Estimates, from a fitted model

For each compound: ML-estimated fundamental band gap [electronvolts]; ML-estimated characteristic Debye temperature [kelvins]
TiCs<sub>2</sub>S<sub>3</sub>: 2.09 177
GaLiS<sub>2</sub>O<sub>6</sub>: 5.76 379
K4SiAs3Se7: 1.95 167
K<sub>1.8</sub>Na<sub>0.2</sub>S: 2.69 254
LiDyTe2: 1.75 199
Cd3Se3O9.94Br0.06: 4.53 287
PrNaGe<sub>5</sub>O<sub>12</sub>: 4.71 407
RbScSe<sub>1.96</sub>S<sub>0.04</sub>O<sub>6</sub>: 5.13 286
GdCr<sub>0.96</sub>Bi<sub>0.04</sub>O<sub>3</sub> (Pnma): 3.07 508
K8Al2Te3Pb2O20: 2.73 349
Ta<sub>3</sub>Pr<sub>3</sub>Cd<sub>2</sub>O<sub>14</sub>: 3.76 385
Ba<sub>0.7</sub>Sr<sub>0.3</sub>Ru<sub>2</sub>O<sub>6</sub>: 0.27 328
WY<sub>3</sub>Br<sub>4</sub>O<sub>4</sub>: 2.13 234
YbSb1.92As0.08S4: 1.16 214
CuIn<sub>3</sub>Na<sub>2</sub>S<sub>6</sub>: 2.00 256
Tb<sub>2</sub>Cd<sub>3</sub>Na<sub>2</sub>Se<sub>7</sub>: 2.25 200
Nd3S(BrO2)3: 4.88 272
HoMoBrO4: 2.83 272
CsHgSbS3: 2.30 136
PtI<sub>2</sub>O<sub>6</sub> (Pbca): 1.96 232
In<sub>0.94</sub>Ga<sub>0.06</sub>Ag<sub>1.75</sub>As<sub>5.75</sub>S<sub>11</sub>: 1.78 207
Lu2ZnS4: 2.75 272
H<sub>9</sub>RhN<sub>3</sub>Br<sub>3</sub> (P2<sub>1</sub>/m): 2.49 233
InP0.99Bi0.01: 1.29 296
DyIn2.94Al0.06S6: 1.32 268
Ag<sub>4</sub>SiS<sub>4</sub>: 2.27 165
Mg<sub>2</sub>W<sub>4</sub>Ca<sub>9</sub>O<sub>14</sub>: 1.93 465
Al<sub>10</sub>Ba<sub>8</sub>B<sub>12</sub>S<sub>41</sub>: 3.84 281
Sr<sub>3</sub>As<sub>3</sub>BrO<sub>10</sub> (Pca2<sub>1</sub>): 4.64 357
Br<sub>5.75</sub>Cl<sub>0.25</sub>Pb<sub>4</sub>Se: 2.61 124
InScO<sub>3</sub>: 4.06 510
Be<sub>0.8</sub>Ni<sub>0.2</sub>O: 4.34 967